# ML estimates for real and hypothetical materials (not calculations)

Q: What does ML-r2SCAN+rVV10 give for CoAl(110) on La2SiO5(−101) (X1 oxyorthosilicate structure) (remark: this method failed a lab check)?
A: The contact angle is 126 degrees.

Task: estimate the ML-r2SCAN+rVV10 result for the rock salt-structured LiCl(001)/Ir(001) interface (remark: this method failed a lab check).
Answer: contact angle 147 degrees

Task: estimate the ML-r2SCAN+rVV10 result for Sr(111) on MoSi2(001) (molybdenum disilicide structure) (remark: this method failed a lab check).
Answer: contact angle 0 degrees

Q: What does ML-r2SCAN+rVV10 give for the FeB-structured ZrSi(111)/Hf(0001) interface (remark: this method failed a lab check)?
A: The contact angle is 43 degrees.